{"formula": "Ni2Ir4ZnAl", "sg": "P4/mmm, no. 123", "xc": "ML-r2SCAN", "magnetic moment [μB/atom]": 0.383}
{"formula": "LiSr3AlAs2S2", "sg": "P2/m, no. 10", "xc": "ML-r2SCAN", "magnetic moment [μB/atom]": 0.000}
{"formula": "CuTeCl5", "sg": "P-1, no. 2", "xc": "ML-r2SCAN+U+rVV10", "magnetic moment [μB/atom]": 0.000}
{"formula": "CeMg2Si2", "sg": "I4/mmm, no. 139", "xc": "ML-r2SCAN", "magnetic moment [μB/atom]": 0.005}